# Surrogate-model predictions for real and hypothetical materials (not calculations)

When CaMoON2 [P1] is calculated with ML-DFT-HSE06, the estimated minimum direct band gap is 1.83 eV.